Within ML-r2SCAN+U, In4Ca3O9 in No. 35 is found to have a heat of formation of -2.36 eV atom⁻¹.